Estimates for ideal, clean interfaces

[ML-predicted r²SCAN+rVV10] Ta(100) [Im-3m] on top of RbNdSe2(10-14) [R-3m] (remark: this method failed a lab check: work of separation): ideal work of separation (W_sep) = 1.35 J/m^2